Compound  Method  Remark  Work of separation [J m-2]
film of Mg(0001) on TaN-terminated Ta2N(10−11)  ML-r2SCAN+rVV10  this method failed a lab check  1.93
film of Mo(110) on Ca-terminated CaTiO3(010)  ML-r2SCAN+rVV10  this method failed a lab check  1.34
CuAu(101) on Pt2Si(100) (ThH2 structure)  ML-r2SCAN+rVV10  this method failed a lab check  2.72
film of Ni(111) on MoB2(10−14)  ML-r2SCAN+rVV10  this method failed a lab check  4.02
film of V(110) on β-gallia-type Ga2O3(100)  ML-r2SCAN+rVV10  this method failed a lab check  2.25
film of W(110) on ZrC(110)  ML-r2SCAN+rVV10  this method failed a lab check  4.89
Au(001) on V-ended V2AlC(0001) (211 MAX structure)  ML-r2SCAN+rVV10  this method failed a lab check  4.33
W(110) on TiB(210) (FeB structure)  ML-r2SCAN+rVV10  this method failed a lab check  5.08
film of Bi(0001) on VSi2(0001)  ML-r2SCAN+rVV10  this method failed a lab check  0.94
film of In(101) on Mo2N(101)  ML-r2SCAN+rVV10  this method failed a lab check  2.10
Rh(111) on B-ended NbB2(0001) (aluminium diboride structure)  ML-r2SCAN+rVV10  this method failed a lab check  4.72
film of Cu(111) on B2O3(01−11)  ML-r2SCAN+rVV10  this method failed a lab check  0.36